Approximate values from a learned model for possibly hypothetical materials (not calculations):

ML-r²SCAN, with HSE06's ε∞ run on perovskite gadolinium indate finished: static relative permittivity = 26.2
ML-r²SCAN+U and HSE06 run on CoCa2SbO6 (P2_1/c) finished: static relative permittivity = 19.0
ML-HSE06 hybrid DFT run on ZnHf3O7 (Cc) finished: static relative permittivity = 21.9
ML-r2SCAN meta-GGA run on SrH2 (Pnma) finished: static relative permittivity = 9.7
ML-r²SCAN+rVV10 and HSE06 run on C3H4BrCdN3S (P21/c) finished: static relative permittivity = 4.99
ML-r²SCAN+U run on LaKO2 (R-3m) finished: static relative permittivity = 17.9
ML-r²SCAN+U and HSE06 run on Ca3Cr4As6O24 (P-1) finished: static relative permittivity = 10.9
ML-r²SCAN and r²SCAN+rVV10 run on NbCs3S4 (I-43m) finished: static relative permittivity = 6.6
ML-HSE06 hybrid DFT run on calcium polonide (Fm-3m) finished: static relative permittivity = 12.5
ML-r²SCAN, with HSE06's ε∞ run on Ca3Mo2O11Te (C2/m) finished: static relative permittivity = 11.1
ML-r2SCAN meta-GGA run on Sr8AuP5 (I-4) finished: static relative permittivity = 21.3
ML-r2SCAN meta-GGA run on Y2BaTe4 (Pnma) finished: static relative permittivity = 15.7
ML-r2SCAN meta-GGA run on Nd4Si2O7S3 (Imm2) finished: static relative permittivity = 16.5
ML-r²SCAN and r²SCAN+rVV10 run on Ba5Te4Se (Immm) finished: static relative permittivity = 11.5
ML-r²SCAN+U and HSE06 run on HgGa2O4 (Fd-3m) finished: static relative permittivity = 14.8
ML-r²SCAN+rVV10 run on Ga2SiS (I-42d) finished: static relative permittivity = 13.7